Crystal	Space group	Functional	Result
K₂TeO₂Br₄	C2/m, monoclinic	ML-r²SCAN+rVV10	estimated E_g^dir 2.10 eV
Al₂Ni₄Ir₃Pd₆Rh₉	C2, monoclinic	ML-r²SCAN	DOS at E_F with SOC 1.01 per eV per atom